# Output of a DFT surrogate for possibly hypothetical materials

| Crystal | Symmetry | Method | Debye temperature [K] |
|---|---|---|---|
| monoclinic NaAsH$_{16}$C$_{11}$O$_{8}$ | P2$_{1}$/c, monoclinic | ML-r2SCAN+rVV10 | 317 |
| cubic BiAs$_{3}$O$_{6}$ | P4$_{3}$32, cubic | ML-DFT (r2SCAN) | 209 |
| rhombohedral GaCu$_{2}$PdSc$_{4}$ | R-3m, rhombohedral | ML-DFT (r2SCAN) | 352 |
| orthorhombic SmAsTe | Pnma, orthorhombic | ML-r2SCAN+rVV10 | 275 |
| tetragonal Sn$_{4}$FeSe$_{5}$ | I4, tetragonal | ML-r2SCAN+rVV10 | 221 |
| monoclinic Zn$_{8}$La$_{3}$Sr$_{2}$Te$_{3}$ | C2/c, monoclinic | ML-DFT (r2SCAN) | 244 |
| Na3In3Br8Cl4 | P21212 | ML-r2SCAN+rVV10 | 160 |
| orthorhombic CuZrN$_{2}$ | Immm, orthorhombic | ML-DFT (r2SCAN) | 534 |
| tetragonal Rh$_{6}$CrMg | P4/mmm, tetragonal | ML-DFT (r2SCAN) | 450 |
| Ba2Sr3LaTe6 | C2/m | ML-r2SCAN+rVV10 | 205 |
| tetragonal AgIr$_{4}$Co | P4/mmm, tetragonal | ML-DFT (r2SCAN) | 367 |
| orthorhombic LuCsF$_{4}$ | Cmcm, orthorhombic | ML-DFT (r2SCAN) | 216 |